Properties predicted by machine learning for materials that may not exist (not calculations).

Be3Mn3(AsO4)4 (P2_1/c, No. 14) by ML-r2SCAN+U => splitting between the lowest CB and the next like-spin CB 0.79 eV
rock-salt TbN(100)/rhombohedral Al2O3(0001) heterojunction by ML-r2SCAN+rVV10 with HSE06 band edges (remark: 4f levels left out) => conduction band offset ΔEc (positive if lower in Al2O3) -3.66 eV
SrLa2CoO6 (I41md) by ML-r2SCAN+U shifted to the HSE06 gap => n at 589 nm 2.72
SrPbMgBi2 (Cmc21) by ML-r2SCAN+rVV10 => vibrational Helmholtz free energy at 200 K -28.2 meV/atom
Cs2AgDyCl6 (Fm-3m, No. 225) by ML-r2SCAN+rVV10 shifted to the HSE06 gap => photon energy hν at the 10 per micron onset of direct absorption 6.07 eV
HfOsP (P-62m, No. 189) by ML-DFT-r2SCAN => atomic volume 15.0 Å³ per atom
Fr8Nb6O19 (I4/m) by ML-DFT-r2SCAN => band gap Eg neglecting spin-orbit coupling (r2SCAN) 3.95 eV
VPdRhW (Amm2, No. 38) by ML-DFT-r2SCAN => bulk modulus B 247 GPa
Y3Au3Sb4 (I-43d, No. 220), at T = 300 K by ML-DFT-r2SCAN => κph with boundary scattering for 100 nm grains 0.93 W/(m·K)
Y2Mg5Zn5Sn12 (Immm) by ML-DFT-r2SCAN => ρ·λ 21.8 ×10⁻¹⁶ Ω m²
Na6V2ZnCu3O12 (P3, No. 143) by ML-r2SCAN + spin-orbit coupling => band gap Eg including spin-orbit coupling (r2SCAN) 1.43 eV
ZrBe4C3 (R-3m, No. 166) by ML-DFT-r2SCAN => C11 498 GPa
ScRuNOF6 (Aea2, No. 41) by ML-DFT-HSE06 => estimated smallest valence-to-conduction band separation at the same k-point 3.69 eV
NaGeB6 (P-4, No. 81), at T = 300 K by ML-DFT-r2SCAN => CV per unit volume 2.34 MJ/(m³ K)
Ti3MoN4 (Cmmm) by ML-DFT-r2SCAN => atomic volume 9.63 Å³ per atom
B7Te10 (R32, No. 155) by ML-DFT-r2SCAN => electron effective mass in the ab plane 1.89 mₑ